Estimates for ideal, clean interfaces

formula & method & remark & work of interfacial separation [J m⁻²] \\
\hline
I4/mmm TiGa3(001) on P4/mmm Ba2Nb5O9(001) & estimated r2SCAN+rVV10 & - & 1.64 \\
cubic Fe$_{4}$N(100) on a cubic Pt(100) substrate & estimated r2SCAN+rVV10 & - & 6.41 \\
cubic BaSnO$_{3}$(110) on a cubic CoAl$_{2}$O$_{4}$(110) substrate & estimated r2SCAN+rVV10 & - & 3.14 \\
cubic Pt(111) on a tetragonal CuGaTe$_{2}$(110) substrate & estimated r2SCAN+rVV10 & this method failed a lab check: work of separation & 2.03 \\
cubic Cr(100) on a cubic MgO(100) substrate & estimated r2SCAN+rVV10 & this method failed a lab check: work of separation & 2.23 \\
tetragonal IrO$_{2}$(100) on an orthorhombic BiTaO$_{4}$(010) substrate & estimated r2SCAN+rVV10 & this method failed a lab check: work of separation & 0.63 \\
Fd-3m Ti2C(111) on C2/m Ga4GeO8(20-1) & estimated r2SCAN+rVV10 & this method failed a lab check: work of separation & 4.17 \\
cubic LaMg(100) on a tetragonal Mo$_{2}$B(211) substrate & estimated r2SCAN+rVV10 & - & 2.91 \\